Estimated by a model fitted to DFT

Crystal, Space group, System, Functional, Rate-limiting migration barrier [eV]
ZnTe, F-43m, "C_int, q = 0, zinc-blende", ML-estimated r2SCAN, 0.62